{"formula": "Sc2Eu3Sb3O14", "sg": "#8", "xc": "ML-DFT-r2SCAN", "solar absorptance of an opaque sample [%]": 85}
{"formula": "La2MgRh3", "sg": "P-3m1", "xc": "ML-DFT-r2SCAN", "solar absorptance of an opaque sample [%]": 44}
{"formula": "Sc2Mg10Y4La5", "sg": "#132", "xc": "ML-DFT-r2SCAN", "solar absorptance of an opaque sample [%]": 39}
{"formula": "TaHf7", "sg": "#225", "xc": "ML-DFT-r2SCAN", "solar absorptance of an opaque sample [%]": 36}